Within ML-r2SCAN meta-GGA, SmSbS3 (space group P21/c) (remark: without LO-TO splitting) is found to have a highest zone-center phonon frequency of 359 cm-1.